Q: What does ML-r²SCAN+rVV10 with HSE06 band edges give for Sb(0001) on PbWO4(001) (scheelite structure)?
A: The electron barrier is 1.2 eV.

Task: estimate the ML-r²SCAN+rVV10 with HSE06 band edges result for the interface between Fe(110) and wolframite-structured ZnWO4(010).
Answer: electron barrier 0.4 eV

Q: What does ML-r²SCAN+rVV10 with HSE06 band edges give for the interface between CoAl(110) and wolframite-structured ZnWO4(010)?
A: The electron barrier is 0.5 eV.

Q: What does ML-r²SCAN+rVV10 with HSE06 band edges give for Bi(0001) on Li3PO4(110) (lithiophosphate structure)?
A: The electron barrier is 5.1 eV.

Q: What does ML-r²SCAN+rVV10 with HSE06 band edges give for the interface between Bi(0001) and antifluorite-structured Li2O(110)?
A: The electron barrier is 4.3 eV.

Task: estimate the ML-r²SCAN+rVV10 with HSE06 band edges result for the interface between CuAu(101) and TiO2-terminated cubic perovskite-structured SrTiO3(001).
Answer: electron barrier 0.4 eV

Task: estimate the ML-r²SCAN+rVV10 with HSE06 band edges result for the interface between Cr(110) and Ga2O3(0001) (corundum type).
Answer: electron barrier 1.0 eV

Task: estimate the ML-r²SCAN+rVV10 with HSE06 band edges result for the interface between Nb(110) and orthorhombic perovskite-structured YAlO3(100).
Answer: electron barrier 2.7 eV

Q: What does ML-r²SCAN+rVV10 with HSE06 band edges give for Cu(111) on MgSiN2(100) (β-NaFeO2 structure)?
A: The electron barrier is 3.3 eV.

Task: estimate the ML-r²SCAN+rVV10 with HSE06 band edges result for the interface between Mo(110) and orthorhombic perovskite-structured YAlO3(001).
Answer: electron barrier 3.0 eV

Q: What does ML-r²SCAN+rVV10 with HSE06 band edges give for the interface between Ta(110) and Si3N4(10−10) (β-silicon nitride type)?
A: The electron barrier is 3.0 eV.

Task: estimate the ML-r²SCAN+rVV10 with HSE06 band edges result for the interface between Pt(001) and monazite-structured LaPO4(001).
Answer: electron barrier 4.2 eV

Task: estimate the ML-r²SCAN+rVV10 with HSE06 band edges result for the interface between Ni(001) and rutile-structured ZnF2(110).
Answer: electron barrier 1.7 eV

Task: estimate the ML-r²SCAN+rVV10 with HSE06 band edges result for the interface between AgMg(110) and TiO2(101) (anatase type).
Answer: electron barrier 0.1 eV

Task: estimate the ML-r²SCAN+rVV10 with HSE06 band edges result for the interface between Pt(111) and lithium niobate-structured LiTaO3(10−10).
Answer: electron barrier 2.3 eV

Q: What does ML-r²SCAN+rVV10 with HSE06 band edges give for the interface between Ba(110) and fluorite-structured SrF2(110)?
A: The electron barrier is 1.3 eV.